Estimates, from a fitted model

For each compound: ML-estimated formation enthalpy [eV/atom]; ML-estimated mean atomic volume [Å³]
CrCa2O5 = -2.66 14.13
Na$_{10}$H$_{22}$Ru$_3$ = -0.29 11.01
K$_2$Y$_3$GeH$_{15}$ = -0.40 11.51
NdSO$_4$ = -2.77 12.90
GdSb$_2$ = -0.86 27.4
HoZr2GaO7 = -3.45 12.06
Ag12Sb4S13 = -0.21 22.1
InSiNi$_3$W$_2$ = -0.21 13.64
B15Ti8 = -1.12 8.61
Ti$_2$NiO$_6$ = -2.47 10.19
R-3 ScI3 = -1.40 38.2
PZn2 = -0.25 18.10
La$_2$GeP$_2$Se$_9$ = -0.98 27.1
YbLa$_3$Er$_2$Ge$_2$O$_{13}$ = -3.42 14.15
Gd$_6$ZnSn$_6$P$_2$O$_{27}$ = -2.83 12.69
NaCdF3 = -2.62 13.73